Machine-learning estimates, not calculations

We ran ML-r2SCAN+rVV10 on hexagonal MgMoN2 (0001) covered by cubic ScNi2 (111) (remark: this method failed a lab check: work of separation) and found that its work per unit area to separate the interface into two free surfaces is 4.12 J/m^2.
We ran ML-r2SCAN+rVV10 on rhombohedral CaCN2 (01-12) covered by monoclinic LuNbO4 (010) and found that its work per unit area to separate the interface into two free surfaces is 0.83 J/m^2.
We ran ML-r2SCAN+rVV10 on tetragonal W5Si3 (101) covered by trigonal Ta2C (01-11) and found that its work per unit area to separate the interface into two free surfaces is 4.79 J/m^2.
We ran ML-r2SCAN+rVV10 on monoclinic ZrS3 (001) covered by tetragonal PdHg (101) (remark: this method failed a lab check: work of separation) and found that its work per unit area to separate the interface into two free surfaces is 0.54 J/m^2.
We ran ML-r2SCAN+rVV10 on Pmmn CuTe(001) on Fm-3m NbC(100) and found that its work per unit area to separate the interface into two free surfaces is 0.79 J/m^2.
We ran ML-r2SCAN+rVV10 on hexagonal TiB2 (0001) covered by cubic TmTl (110) and found that its work per unit area to separate the interface into two free surfaces is 3.53 J/m^2.
When tetragonal AgInSe2 (103) covered by hexagonal ZrB2 (0001) is calculated with ML-r2SCAN+rVV10 (remark: this method failed a lab check: work of separation), the work per unit area to separate the interface into two free surfaces is 2.96 J/m^2.
We ran ML-r2SCAN+rVV10 on hexagonal Ti (10-10) covered by tetragonal CuAl2 (101) and found that its work per unit area to separate the interface into two free surfaces is 3.68 J/m^2.
We ran ML-r2SCAN+rVV10 on tetragonal Sm2O2Te (103) covered by tetragonal MnIr (110) (remark: this method failed a lab check: work of separation) and found that its work per unit area to separate the interface into two free surfaces is 1.79 J/m^2.
When cubic ErMg (100) covered by hexagonal Zn (0001) is calculated with ML-r2SCAN+rVV10, the work per unit area to separate the interface into two free surfaces is 2.33 J/m^2.
We ran ML-r2SCAN+rVV10 on rhombohedral Ni3C (10-14) covered by cubic NbIr3 (100) and found that its work per unit area to separate the interface into two free surfaces is 4.93 J/m^2.
We ran ML-r2SCAN+rVV10 on R-3m B13C2(01-12) on Cmc21 Ca3Ti2O7(100) (remark: this method failed a lab check: work of separation) and found that its work per unit area to separate the interface into two free surfaces is 1.89 J/m^2.